ML estimates for real and hypothetical materials (not simulated directly).

| crystal | symmetry | theory | formation energy from the elements [eV atom⁻¹] |
|---|---|---|---|
| Am1 Ca1 Fe1 O4 | Aem2 | ML-r2SCAN meta-GGA | -2.71 |